Estimates, from a fitted model

# ML-estimated lattice constant a [angstroms]; ML-estimated Debye temperature [K]; ML-estimated bulk modulus [GPa]; ML-estimated Young's modulus [GPa]
In0.11Al0.89N (indium aluminum nitride) (space group F-43m) | 4.861 810 194 290
Ta3H8N2O8 (space group P4bm) | 6.258 370 64 90
Rb3ScH6 (rubidium scandium hydride) (space group Fm-3m) | 7.59 250 16.5 28
Cd3As0.74P1.26 (space group P4_2/nmc) | 8.90 210 60 60
RbAg2PSe4 (space group I-42m) | 7.20 170 34.4 32
Ba5Al2S8 (barium aluminum sulfide) (space group F-43m) | 8.60 250 44.5 59
Cr2.7Ga0.2SnTe2 (chromium gallium tin telluride) (space group P6_3/mmc) | 6.68 240 53 75
Sr2LiReS6 (space group I4/m) | 8.42 240 45.4 48
LiCaGe (lithium calcium germanide) (space group P-6m2) | 4.795 350 42.4 71
Ca19C8N7 (space group Fm-3m) | 6.070 430 69 90
Hf0.84Ti0.16Ni0.98Sn (space group F-43m) | 6.199 360 130 180
V2P0.13Se0.87C (space group P6_3/mmc) | 3.396 490 171 230
Al3Ba3Sb5 (aluminum barium antimonide) (space group R-3c) | 11.96 200 34.5 48
Mn0.1Ni0.9O (manganese nickel oxide) (space group Fm-3m) | 4.944 590 191 220
Ag0.3Cd0.7 intermetallic (space group P6_3/mmc) | 5.377 200 63 61
TlS13 (thallium sulfide) (space group Fm-3c) | 13.12 180 11.9 18
La3Fe2B2N3 (space group I4/mmm) | 3.804 360 134 170
Cu6.6794Ni2.8626Pd0.442Sn3.016 (space group P63/m) | 7.24 290 129 130
CaGa12O19 (calcium gallium oxide) (space group P6_3/mmc) | 5.113 570 198 210
AlFeSe (aluminum iron selenide) (space group P2_13) | 5.320 380 95 140
Mn0.94Sb0.0199Te5Ge0.85Bi1.9701 (space group P-3m1) | 4.304 160 34.9 49
NiMn0.2Zn1.8O4 (nickel manganese zinc oxide) (space group Fd-3m) | 8.89 440 172 150
Na2CuSe2O (space group R-3m) | 4.741 230 32.3 40
P2BO (space group P63/mmc) | 5.190 440 37.4 76
Zr9Rh11 intermetallic (space group I4/m) | 8.98 220 162 90
Ba6Gd0.5La1.5Ti4O17 (space group P6_3/mmc) | 6.058 380 108 130
PrFeSiH (space group P4/nmm) | 4.120 380 93 140
Ba8Cu11.27Si0.73Ge33.34Sn0.57 (space group Pm-3n) | 10.21 280 70 90
ClLi6O5Ta (space group F-43m) | 7.86 500 74 110
CsNF6 (space group R-3) | 8.14 140 9.8 11
Mg2IP (space group R-3m) | 4.122 290 41.9 60
SiB2Pt2 (space group I4/mmm) | 4.129 300 224 190